Predictions of a model fitted to DFT for real and hypothetical materials (not first-principles results):

Calculations on tetragonal KB5C in #99 (at a temperature of 300 K) with ML-r²SCAN yield a frequency at 90% cumulative lattice thermal conductivity of 438 cm-1.
Calculations on CsCdCl3 in P21212 (at 300 K) with ML-r2SCAN+rVV10 yield a frequency at 90% cumulative lattice thermal conductivity of 89 cm-1.
Calculations on monoclinic Mg2Cd2TeS3 in #5 (at a temperature of 300 K) with ML-r2SCAN+rVV10 yield a frequency at 90% cumulative lattice thermal conductivity of 81 cm-1.
With ML-r2SCAN+rVV10, we obtain for Cu2ZnIn2Se5 in Cm (at 300 K) a frequency at 90% cumulative lattice thermal conductivity of 65.2 cm-1.
Calculations on monoclinic Zr3Nb3S4O8F3 in #15 (at a temperature of 300 K) with ML-r²SCAN yield a frequency at 90% cumulative lattice thermal conductivity of 177 cm-1.
Calculations on SrLa2Cr2O7 in I4/mmm (at 300 K) with ML-r2SCAN+U yield a frequency at 90% cumulative lattice thermal conductivity of 339 cm-1.
Calculations on BaAg2SnTe2S2 in C2 (at 300 K) with ML-r2SCAN+rVV10 yield a frequency at 90% cumulative lattice thermal conductivity of 76 cm-1.
With ML-r²SCAN, we obtain for triclinic BaNa3TaIn3Te6 in #1 (at a temperature of 300 K) a frequency at 90% cumulative lattice thermal conductivity of 69.1 cm-1.
With ML-r²SCAN, we obtain for rhombohedral KYO2 in #166 (at a temperature of 300 K) a frequency at 90% cumulative lattice thermal conductivity of 212 cm-1.
Calculations on triclinic SrAuF6 in #2 (at a temperature of 300 K) with ML-r²SCAN yield a frequency at 90% cumulative lattice thermal conductivity of 236 cm-1.
Calculations on orthorhombic CaSe2O5 in #60 (at a temperature of 300 K) with ML-r²SCAN yield a frequency at 90% cumulative lattice thermal conductivity of 246 cm-1.
With ML-r2SCAN+rVV10, we obtain for orthorhombic CsGd2CuSe4 in #63 (at a temperature of 300 K) a frequency at 90% cumulative lattice thermal conductivity of 86 cm-1.
Calculations on Mn2Te3MoO12 in C2 (at 300 K) with ML-r2SCAN+U yield a frequency at 90% cumulative lattice thermal conductivity of 180 cm-1.
With ML-r2SCAN+rVV10, we obtain for tetragonal Cu2MgGeTe4 in #121 (at a temperature of 300 K) a frequency at 90% cumulative lattice thermal conductivity of 72.3 cm-1.
With ML-r²SCAN, we obtain for rhombohedral AgNd2OsO6 in #146 (at a temperature of 300 K) a frequency at 90% cumulative lattice thermal conductivity of 138 cm-1.
With ML-r2SCAN+U, we obtain for Ca2MnZrO6 in Fm-3m (at 300 K) a frequency at 90% cumulative lattice thermal conductivity of 354 cm-1.
Calculations on orthorhombic Sr2ClNbO6 in #17 (at a temperature of 300 K) with ML-r2SCAN+U yield a frequency at 90% cumulative lattice thermal conductivity of 193 cm-1.
With ML-r2SCAN+U, we obtain for orthorhombic CaMgV4As4O18 in #62 (at a temperature of 300 K) a frequency at 90% cumulative lattice thermal conductivity of 257 cm-1.
With ML-r²SCAN, we obtain for cubic Na4Ga3Sn3O12Br in #218 (at a temperature of 300 K) a frequency at 90% cumulative lattice thermal conductivity of 92 cm-1.
Calculations on rhombohedral NiZr(GaO3)2 in #148 (at a temperature of 300 K) with ML-r2SCAN+U yield a frequency at 90% cumulative lattice thermal conductivity of 179 cm-1.
With ML-r2SCAN+U, we obtain for monoclinic MnPtAsO6 in #15 (at a temperature of 300 K) a frequency at 90% cumulative lattice thermal conductivity of 192 cm-1.
With ML-r2SCAN+rVV10, we obtain for rhombohedral Zn3In2Se6 in #146 (at a temperature of 300 K) a frequency at 90% cumulative lattice thermal conductivity of 59.8 cm-1.
With ML-r²SCAN, we obtain for monoclinic Cu2CaSiTe2S2 in #5 (at a temperature of 300 K) a frequency at 90% cumulative lattice thermal conductivity of 76 cm-1.
Calculations on rhombohedral ordered Hg0.5Cd0.5S in #166 (at a temperature of 300 K) with ML-r2SCAN+rVV10 yield a frequency at 90% cumulative lattice thermal conductivity of 101 cm-1.